Machine-learning estimates, not calculations

Task: estimate the ML-HSE06 result for the Sc_La-V_La complex in hexagonal La2O3 [P-3m1] (remark: shallow levels aren't counted).
Answer: 0/-1 transition level relative to the CBM (downward) 4.31 eV

Q: What does ML-predicted HSE06 give for the nearest-neighbour configuration of substitutional Zr on the Hf site and Mn substituting for Hf in monoclinic HfO2 (remark: shallow levels aren't counted)?
A: The +2/+1 thermodynamic level below the CBM is 5.22 eV.

Q: What does ML-predicted HSE06 give for substitutional Mn on the Ga site with a single O atom replacing Ga as its nearest neighbour in β-Ga2O3 (remark: shallow levels aren't counted)?
A: The E_C − ε(+2/+1) is 2.84 eV.

Q: What does surrogate HSE06 give for S on O's site next to Sc on Si's site in hafnon (HfSiO4) (remark: shallow levels aren't counted)?
A: The +5/+3 thermodynamic level below the CBM is 6.61 eV.